Machine-learning estimates, not calculations

alpha-quartz SiO2 (space group P3221), N substituting for O with Sc occupying one Si site as its nearest neighbour
functional: ML-HSE06
remark: shallow levels aren't counted
thermodynamic +1/0 level above the valence band: 1.73 eV

tetragonal SrTiO3, Al on Sr's site next to Mg on Ti's site
functional: ML-predicted HSE06
remark: shallow levels aren't counted
(+1/-1) level measured from the valence band maximum: 0.82 eV

monoclinic ZrO2 (space group P21/c), complex of the zirconium vacancy and an extra, interstitial nitrogen atom
functional: estimated HSE06
remark: shallow levels aren't counted
energy of the +3/+1 transition above the valence band top: 0.98 eV

m-HfO2, complex of Nb substituting for Hf and Ti replacing a Hf atom
functional: estimated HSE06
remark: shallow levels aren't counted
transition level above valence band (-1/-2): 4.77 eV